Estimates from a network trained on simulations for known or invented materials (not simulated directly):

Q: What does ML-DFT-r2SCAN give for RbK2PtO2 (rubidium potassium platinum oxide) in Pnnm (evaluated at temperature T = 300 K)?
A: The frequency at 50% cumulative lattice thermal conductivity is 39 1/cm.

Q: What does ML-DFT-r2SCAN give for Bi(HSO3)(SO3) in Cc?
A: The bandgap (r2SCAN, SOC not included) is 4.2 eV.

Q: What does ML-r2SCAN with spin–orbit coupling give for WFeS4 (tungsten iron sulfide) in Cmm2?
A: The energy separation of the spin-split conduction bands is 19 meV.

Task: estimate the ML-r2SCAN+rVV10 result for GdLu2Al5O12 (gadolinium lutetium aluminum oxide) in I-42d.
Answer: volume per atom 10 Å³/atom

Task: estimate the ML-r2SCAN+rVV10 result for Li6Ca12In3Fe3Bi4O30 in P4mm.
Answer: total magnetic moment per atom 0.00 μB/atom

Q: What does ML-HSE06 with spin–orbit coupling give for the AlP–ZnS0.25Se0.75 heterointerface on In0.5Al0.5As0.5P0.5(001)?
A: The estimated bandgap of the second layer is 2.1 eV.

Task: estimate the ML-r2SCAN+rVV10 result for Al3GeAs3Se10S3 in P21.
Answer: me* along c 1.2 m0

Task: estimate the ML-DFT-r2SCAN result for Hf2W6CoAl intermetallic in P2/m.
Answer: magnetization 0.01 T

Task: estimate the ML-DFT-r2SCAN result for Fe2Ni3Al intermetallic in C2/m.
Answer: maximum Drude plasma frequency 5.7 eV

Q: What does ML-DFT-r2SCAN give for BaNi3Ge2 (barium nickel germanide) in P6_3/mmc?
A: The lowest plasmon energy ħω_pl is 13 eV.

Q: What does ML-r2SCAN+rVV10 shifted to the HSE06 gap give for ScCl3 (scandium chloride) in R-3?
A: The index of refraction at 589 nm for light polarized perpendicular to the c-axis is 1.9.

Task: estimate the ML-r2SCAN+U result for CoYMo2O8 in I-4.
Answer: volume per atom 12 Å³/atom